A fitted model's guesses for known or invented materials

La6Ti12Ga4Ru9 (space group No. 12), (20-1) surface / ML-DFT-r2SCAN / surface formation energy 1.33 J m⁻²
Cs2Rb4BiSb (space group P-6m2) / ML-r²SCAN and r²SCAN+rVV10 / static dielectric constant ε_0 11.6
amorphous Sn50Nb50 oxide / ML-r²SCAN+rVV10 (remark: a learned potential made the glass) / energy of formation -2.32 eV/atom
Ag2BiRhS4O16 (space group No. 1) / ML-DFT-r2SCAN / average electron effective mass 5.0 m_0